Estimates for ideal, clean interfaces

formula; method; remark; work of separation [J/m2]
Cmmm Nb5B6(010) on top of I4/mmm HfH2(101); ML-r²SCAN+rVV10; -; 3.19
P63/mmc WB2(0001) on top of P63mc AlN(0001)A; ML-r²SCAN+rVV10; this method failed a lab check: work of separation; 4.48
R-3 CrBr3(0001) on top of F-43m CdSe(110); ML-r²SCAN+rVV10; -; 0.2
Hf(0001) bonded to MgGa2O4(001); ML-r²SCAN+rVV10; this method failed a lab check: a work of adhesion's change between two substrates; 2.28